Ca2 O6 Ta1 Y1 (space group P2₁/c) was studied in ML-r2SCAN meta-GGA, where its birefringence equals 0.02.

Within ML-HSE06 hybrid DFT, Bi1 Ca1 Cr2 Cu1 Te4 (space group R3m) is found to have a ρ_calc of 6.4 g/cc.

Within ML-r2SCAN meta-GGA, Cd9 Pt4 (space group I-42m) is found to have a DOS(E_F) of 0.28 per eV per atom.

Within ML-r2SCAN meta-GGA, Ga2 O8 Si2 Sr1 (space group P2₁/c) is found to have a DOS-weighted average phonon frequency ω_av of 450 cm^-1.